Output of a DFT surrogate (not first-principles results):

monolayer MoSi2N4 on TaC(100)
functional: ML-r2SCAN+rVV10
W_ad (unrelaxed): 0.48 J m-2

1L PtSe2 contacted by HfTe2
functional: ML-r2SCAN+rVV10
W_ad (unrelaxed): 0.25 J m-2

1L BiOI contacted by In(001)
functional: ML-r2SCAN+rVV10
W_ad (unrelaxed): 0.30 J m-2

1L SnS2 contacted by TiN(100)
functional: ML-r2SCAN+rVV10
W_ad (unrelaxed): 1.21 J m-2

monolayer h-BN on Ag(111)
functional: ML-r2SCAN+rVV10
W_ad (unrelaxed): 0.41 J m-2

1L ZrS3 contacted by ZrSiTe
functional: ML-r2SCAN+rVV10
W_ad (unrelaxed): 0.28 J m-2

1L Sb2Te3 contacted by Cu3Au(111)
functional: ML-r2SCAN+rVV10
W_ad (unrelaxed): 1.01 J m-2

1L PdSe2 contacted by Cu3Au(111)
functional: ML-r2SCAN+rVV10
W_ad (unrelaxed): 1.46 J m-2

1L HfSe2 contacted by Au(110)
functional: ML-r2SCAN+rVV10
W_ad (unrelaxed): 0.74 J m-2

1L MoSSe (Se side down) contacted by Cd(10-10)
functional: ML-r2SCAN+rVV10
W_ad (unrelaxed): 0.43 J m-2

monolayer TiS3 on Au(111)
functional: ML-r2SCAN+rVV10
W_ad (unrelaxed): 0.64 J m-2

monolayer MoS2 on NbC(100)
functional: ML-r2SCAN+rVV10
W_ad (unrelaxed): 0.73 J m-2

1L PtSe2 contacted by PtTe
functional: ML-r2SCAN+rVV10
W_ad (unrelaxed): 0.35 J m-2

monolayer InSe on AuAl2(111)
functional: ML-r2SCAN+rVV10
W_ad (unrelaxed): 0.50 J m-2

1L GeSe contacted by Sb(01-12)
functional: ML-r2SCAN+rVV10
W_ad (unrelaxed): 0.43 J m-2

monolayer BiOBr on HfTe2
functional: ML-r2SCAN+rVV10
W_ad (unrelaxed): 0.20 J m-2

1L GaSe contacted by VTe2
functional: ML-r2SCAN+rVV10
W_ad (unrelaxed): 0.25 J m-2

1L SnSe2 contacted by ZrN(100)
functional: ML-r2SCAN+rVV10
W_ad (unrelaxed): 2.42 J m-2

1L HfS2 contacted by Pb(111)
functional: ML-r2SCAN+rVV10
W_ad (unrelaxed): 0.48 J m-2

1L BiOI contacted by Pd(111)
functional: ML-r2SCAN+rVV10
W_ad (unrelaxed): 0.88 J m-2

1L SnSe2 contacted by Al(100)
functional: ML-r2SCAN+rVV10
W_ad (unrelaxed): 5.86 J m-2

1L MoSSe (S side down) contacted by Sb(0001)
functional: ML-r2SCAN+rVV10
W_ad (unrelaxed): 0.26 J m-2

1L ZrS2 contacted by NiSi2(111)
functional: ML-r2SCAN+rVV10
W_ad (unrelaxed): 0.72 J m-2

1L phosphorene contacted by Al(110)
functional: ML-r2SCAN+rVV10
W_ad (unrelaxed): 0.93 J m-2